Machine-learning estimates, not calculations

When Ti_i(+2) in zinc-blende BAs is calculated with surrogate r2SCAN, the rate-limiting migration barrier is 1.78 eV.
We ran estimated r2SCAN on the +5 state of As on interstitial sites in GeO2 [P3121] (α-quartz) and found that its migration energy is 1.47 eV.
When the +5 state of Ta atom at an interstitial site in garnet Y3Al5O12 is calculated with surrogate r2SCAN, the diffusion barrier is 1.79 eV.
When interstitial Pd atoms, q = +2 in YF3 (orthorhombic) is calculated with ML-predicted r2SCAN, the migration energy is 1.77 eV.
When interstitial S atoms in charge state +2 in BeO (wurtzite) is calculated with ML-r2SCAN, the energy barrier for diffusion (excluding formation) is 1.86 eV.
When S_int^+2 in wurtzite GaN is calculated with surrogate r2SCAN, the migration barrier is 1.27 eV.
When the +1 state of diffusing Pd interstitials in θ-Al2O3 is calculated with ML-HSE06, the kinetic barrier to long-range diffusion is 0.36 eV.
We ran ML-r2SCAN on Ta on interstitial sites in the +1 charge state in AlN [P63mc] (wurtzite) and found that its activation energy for migration is 1.77 eV.
When oxygen hopping via vacancies in Ru [P63/mmc] (hcp, on Ru's site, paired with a vacancy of Ru) is calculated with ML-r2SCAN, the activation energy for migration is 1.38 eV.
We ran estimated r2SCAN on vacancy-mediated F_Si (V_Si partner), q = -1 in SiC (4H) and found that its rate-limiting migration barrier is 5.95 eV.
We ran ML-HSE06 on the +3 state of La interstitial in WS2 (bulk 2H) and found that its migration enthalpy is 1.53 eV.
When diffusing As interstitials, q = +5 in SrTiO3 (tetragonal) is calculated with surrogate r2SCAN, the rate-limiting migration barrier is 1.84 eV.
We ran surrogate r2SCAN on the +3 state of interstitial La in SiGe (ordered zinc-blende) and found that its migration barrier is 1.47 eV.
When interstitial Nb atoms in charge state 0 in diamond is calculated with estimated HSE06, the long-range migration barrier is 2.85 eV.
We ran surrogate HSE06 on interstitial Sr, q = +2 in La2O3 (hexagonal) and found that its activation energy for migration is 1.39 eV.
When Cr atom at an interstitial site [0] in HfZrO4 [Pc] (ordered ferroelectric) is calculated with ML-predicted HSE06, the energy barrier for diffusion (excluding formation) is 1.96 eV.